Machine-learning estimates, not calculations

## Si2N2O, +1 state of diffusing Mo interstitials, orthorhombic
ML-r2SCAN results
diffusion barrier: 0.49 eV

## Pt (Fm-3m), H interstitial, fcc
ML-estimated r2SCAN results
kinetic barrier to long-range diffusion: 0.7 eV

## Ir, K substituting Ir and migrating via a Ir vacancy, fcc
ML-r2SCAN results
diffusion barrier: 2.69 eV

## BeO (P63mc), interstitial Ru atoms in the 0 charge state, wurtzite
surrogate HSE06 results
hopping barrier for long-range diffusion: 1.11 eV

## Al2O3 (R-3c), Zn_Al + V_Al complex in the -3 charge state, corundum
estimated r2SCAN results
energy barrier for diffusion (excluding formation): 2.44 eV

## TiSi2 (Fddd), vacancy-mediated Zr diffusion, C54, on Si's site, paired with a vacancy of Si
ML-predicted r2SCAN results
rate-limiting migration barrier: 1.53 eV

## ZrSiO4 (I41/amd), Pd on interstitial sites in charge state +2, zircon-type
ML-estimated r2SCAN results
hopping barrier for long-range diffusion: 0.84 eV

## SiGe (F-43m), Bi in interstitial configuration in the -1 charge state, ordered zinc-blende
estimated r2SCAN results
migration barrier: 1.31 eV

## rhombohedral YOF, Zr_int(+4)
ML-predicted r2SCAN results
rate-limiting migration barrier: 2.12 eV

## TiC (Fm-3m), As on Ti moving with a neighbouring V_Ti, rock-salt
ML-predicted r2SCAN results
kinetic barrier to long-range diffusion: 4.81 eV

## GeO2 (P42/mnm), interstitial Pt atoms carrying total charge 0, rutile
surrogate r2SCAN results
activation energy for migration: 0.89 eV

## InP, diffusing K interstitials with charge +1, zinc-blende
ML-HSE06 results
diffusion barrier: 1.2 eV

## α-quartz SiO2, C in interstitial configuration in the -2 charge state
ML-r2SCAN results
long-range migration barrier: 2.16 eV

## TiN, Sn on N moving with a neighbouring V_N, rock-salt
ML-predicted r2SCAN results
energy barrier for diffusion (excluding formation): 3.98 eV

## NiSi2, interstitially diffusing H, fluorite-type
ML-estimated r2SCAN results
migration barrier: 0.51 eV

## zinc-blende GaAs, S atom at an interstitial site carrying total charge +2
surrogate r2SCAN results
migration barrier: 1.21 eV

## La2O3 (P-3m1), Si migration by the interstitial mechanism, hexagonal, charge +2
surrogate r2SCAN results
kinetic barrier to long-range diffusion: 1.66 eV

## In2O3 (Ia-3), Ag on the In site paired with a In vacancy [-4], bixbyite
surrogate HSE06 results
migration barrier: 2.03 eV

## rock-salt TaC, Zn_C + V_C complex
ML-predicted r2SCAN results
migration barrier: 4.21 eV

## WS2 (P63/mmc), As migration by the interstitial mechanism, bulk 2H, charge +1
estimated HSE06 results
diffusion barrier: 0.78 eV

## ZnTe, Ge interstitial, q = +2, zinc-blende
estimated r2SCAN results
activation energy for migration: 0.82 eV

## diamond, diffusing Zr interstitials carrying total charge +1
ML-estimated r2SCAN results
migration barrier: 2.48 eV

## HfSiO4, 0 state of the Te_O-V_O pair, zircon-type
surrogate r2SCAN results
migration barrier: 4.2 eV

## zinc-blende GaSb, interstitial Ru atoms in charge state +4
ML-r2SCAN results
hopping barrier for long-range diffusion: 1.46 eV

## HfO2 (Pca21), interstitial C atoms in the +2 charge state, polar orthorhombic
ML-estimated r2SCAN results
migration barrier: 1.41 eV

## MgO (Fm-3m), Ar interstitial, q = -2, rock-salt
ML-estimated r2SCAN results
kinetic barrier to long-range diffusion: 1.45 eV

## ZrN (Fm-3m), Be hopping via vacancies, rock-salt, on N's site, paired with a vacancy of N
surrogate r2SCAN results
migration barrier: 3.78 eV

## AlN (P63mc), +1 state of interstitially diffusing Sc, wurtzite
ML-predicted r2SCAN results
activation energy for migration: 1.9 eV

## TiO2 (P42/mnm), interstitial F diffusion, rutile, charge -1
estimated HSE06 results
kinetic barrier to long-range diffusion: 0.57 eV

## ZrO2, -6 state of Be on Zr moving with a neighbouring V_Zr, tetragonal
ML-estimated r2SCAN results
migration barrier: 2.32 eV

## rutile SnO2, W in interstitial configuration in the +1 charge state
ML-r2SCAN results
kinetic barrier to long-range diffusion: 1.3 eV

## Y3Al5O12, Hf in interstitial configuration, q = +4, garnet
surrogate HSE06 results
activation energy for migration: 1.61 eV